ML estimates for possibly hypothetical materials (not first-principles results)

According to ML-r2SCAN+rVV10, amorphous Mo48Si39Al13 oxide (remark: a learned potential made the glass) has a formation energy of -2.6 eV/atom. According to ML-r2SCAN+rVV10, amorphous La63Ta20Nb11Fe6 oxide (remark: a learned potential made the glass) has a formation energy of -3.5 eV/atom. At the ML-r2SCAN+rVV10 level, melt-quenched amorphous TaZrPbOx (Ta:Zr:Pb = 79:14:7) (remark: a learned potential made the glass) shows a formation energy of -3.0 eV/atom. At the ML-r2SCAN+rVV10 level, amorphous In49W22Sn16Mg13 oxide (remark: a learned potential made the glass) shows a formation energy of -2.0 eV/atom. At the ML-r2SCAN+rVV10 level, melt-quenched amorphous Mg0.64Ti0.36Ox (remark: a learned potential made the glass) shows a formation energy of -3.1 eV/atom. According to ML-r2SCAN+rVV10, amorphous Fe95Ge5 oxide (remark: a learned potential made the glass) has a formation energy of -2.0 eV/atom. At the ML-r2SCAN+rVV10 level, a-Fe (mass density 2.484 g cm⁻³) (remark: a learned potential made the glass) shows a formation energy of 0.3 eV/atom. At the ML-r2SCAN+rVV10 level, melt-quenched amorphous Zr0.48Y0.3Mg0.12Hf0.1Ox (remark: a learned potential made the glass) shows a formation energy of -3.7 eV/atom. At the ML-r2SCAN+rVV10 level, melt-quenched amorphous Y0.45La0.27Sr0.15Hf0.13Ox (remark: a learned potential made the glass) shows a formation energy of -3.7 eV/atom. At the ML-r2SCAN+rVV10 level, melt-quenched amorphous Al0.46B0.37Si0.17Ox (remark: a learned potential made the glass) shows a formation energy of -2.9 eV/atom. At the ML-r2SCAN+rVV10 level, amorphous La66Ti22Nb12 oxide (remark: a learned potential made the glass) shows a formation energy of -3.6 eV/atom. According to ML-r2SCAN+rVV10, melt-quenched amorphous Co–In–Se (9 at.% Co, 5 at.% In and 86 at.% Se) (remark: a learned potential made the glass) has a formation energy of -0.1 eV/atom. At the ML-r²SCAN level, melt-quenched amorphous Nb–Ca–N (25 at.% Nb, 5 at.% Ca and 70 at.% N) (remark: a learned potential made the glass) shows a formation energy of -0.9 eV/atom. At the ML-r2SCAN+rVV10 level, melt-quenched amorphous Ta0.75Ti0.15Nb0.1Ox (remark: a learned potential made the glass) shows a formation energy of -3.0 eV/atom. At the ML-r2SCAN+rVV10 level, melt-quenched amorphous Ta0.53Ge0.32Si0.15Ox (remark: a learned potential made the glass) shows a formation energy of -2.6 eV/atom. At the ML-r2SCAN+rVV10 level, amorphous Hf60Ti23Li17 oxide (remark: a learned potential made the glass) shows a formation energy of -3.5 eV/atom. According to ML-r2SCAN+rVV10, amorphous Si76La20Fe4 oxide (remark: a learned potential made the glass) has a formation energy of -3.1 eV/atom. At the ML-r2SCAN+rVV10 level, melt-quenched amorphous Al0.62Hf0.21La0.17Ox (remark: a learned potential made the glass) shows a formation energy of -3.5 eV/atom. At the ML-r2SCAN+rVV10 level, melt-quenched amorphous P–N–H (63 at.% P, 10 at.% N and 27 at.% H, mass density 2.355 g cm⁻³) (remark: a learned potential made the glass) shows a formation energy of 0.1 eV/atom. According to ML-r2SCAN+rVV10, melt-quenched amorphous Ta–As–Sb–Se (42 at.% Ta, 4 at.% As, 12 at.% Sb and 42 at.% Se) (remark: a learned potential made the glass) has a formation energy of -0.5 eV/atom. According to ML-r2SCAN+rVV10, melt-quenched amorphous Sn0.63Hf0.16Zn0.15In0.06Ox (remark: a learned potential made the glass) has a formation energy of -2.1 eV/atom. According to ML-r2SCAN+rVV10, melt-quenched amorphous YNbOx (Y:Nb = 93:7) (remark: a learned potential made the glass) has a formation energy of -3.7 eV/atom. According to ML-r2SCAN+rVV10, melt-quenched amorphous Si-B-Al-Ba-O-N (cation ratio Si:B:Al:Ba = 74:11:10:5, N/(N+O) = 0.4) (remark: a learned potential made the glass) has a formation energy of -2.1 eV/atom. According to ML-r2SCAN+rVV10, melt-quenched amorphous Hf0.37Ta0.33La0.28Al0.02Ox (remark: a learned potential made the glass) has a formation energy of -3.5 eV/atom. At the ML-r2SCAN+rVV10 level, melt-quenched amorphous Ag–Ge–S (19 at.% Ag, 53 at.% Ge and 28 at.% S) (remark: a learned potential made the glass) shows a formation energy of 0.0 eV/atom. At the ML-r2SCAN+rVV10 level, amorphous Nb46Ti38Al16 oxide (remark: a learned potential made the glass) shows a formation energy of -3.1 eV/atom. At the ML-r2SCAN+rVV10 level, melt-quenched amorphous Ge–As–Te (34 at.% Ge, 34 at.% As and 32 at.% Te) (remark: a learned potential made the glass) shows a formation energy of 0.1 eV/atom. At the ML-r2SCAN+rVV10 level, amorphous Zr49Nb34Hf17 oxide (remark: a learned potential made the glass) shows a formation energy of -3.4 eV/atom. At the ML-r2SCAN+rVV10 level, melt-quenched amorphous Sn0.47Hf0.27In0.17Si0.09Ox (remark: a learned potential made the glass) shows a formation energy of -2.4 eV/atom. At the ML-r2SCAN+rVV10 level, melt-quenched amorphous Hf0.6Si0.35Ta0.05Ox (remark: a learned potential made the glass) shows a formation energy of -3.4 eV/atom. According to ML-r²SCAN, amorphous Co40Ni33B27 (remark: a learned potential made the glass) has a formation energy of 0.0 eV/atom. At the ML-r2SCAN+rVV10 level, melt-quenched amorphous Zr0.68Al0.17Sr0.15Ox (remark: a learned potential made the glass) shows a formation energy of -3.6 eV/atom.